Estimates, from a fitted model

# ML-estimated longitudinal sound velocity [km s⁻¹]; ML-estimated Debye temperature [K]; ML-estimated highest optical mode frequency [meV]; ML-estimated average volume per atom [Å³]; ML-estimated melting point [kelvins]
K8Zn16.85Cu1.15Sb28 3.43 205 26 28.3 810
CrZn2 4.72 357 30 14.22 1200
Ir4Al4Si19 6.6 475 58 15.77 1400
IrRh4S8 6.0 416 55 15.65 1500
ORhSb 5.6 382 57 15.13 1700
RbFe2F5 4.86 349 63 14.52 1200
Zn2Ir0.6Si0.4H2O5 5.2 370 270 10.17 1100
AlZn2Ge4SbAs4 4.62 315 44 23.0 1000
B6Er5Fe2 5.3 414 80 14.16 1900
Li0.4Se4Cu2.6As 3.91 242 40 21.7 840
C0.9B0.1Br4 2.06 116 130 31.1 290
Rb4CoO3 3.30 183 64 23.5 1000
Sc2Se3 4.57 297 35 23.9 1800
AsBa2LaO6 5.5 380 96 15.57 2000
BaCaCl4 4.04 229 29 28.7 1100
Zr0.2Hf0.8S2 3.70 237 42 22.5 1700